{"formula": "NaInSnO4", "sg": "P-42m", "xc": "ML-r²SCAN+rVV10", "formation energy [eV/atom]": -1.86}